| compound | space group | case | functional | remark | result |
|---|---|---|---|---|---|
| Co3Sn4 | C2/m | - | ML-r2SCAN | - | bulk modulus K 95 GPa |
| ScTi2GaC | Amm2 | - | ML-r2SCAN | - | plasma frequency ω_p 3.15 eV |
| a-AgNbGe (atomic ratio Ag:Nb:Ge = 88:9:3) | - | - | ML-r²SCAN+rVV10 | a learned potential made the glass | mass per unit volume 9.11 g/cm3 |
| HfTiIn3Pb2O9 | I4mm | - | ML-r²SCANh | without LO-TO splitting | highest optical phonon frequency at Γ 779 cm⁻¹ |
| huntite-type TbAl3(BO3)4 | - | - | ML-r2SCAN | - | static dielectric constant 10.3 |
| Nb13Si2Os3(110) surface | P42/n | - | an ML model of the study of adsorption in HSE06 (starting from r²SCAN's structures) | - | N adsorption energy (HSE06) -2.20 eV |
| Ba2ZnWO6(100) surface | Fm-3m | from the bulk band edges | ML-HSE06 | - | ionization potential (IP) 4.78 eV |
| largely disordered AuZn on amorphous Al2O3 with 7 O/nm² between them | - | - | ML-r2SCAN | a learned potential made the glass | ideal work of separation with unrelaxed surfaces 3.25 J m⁻² |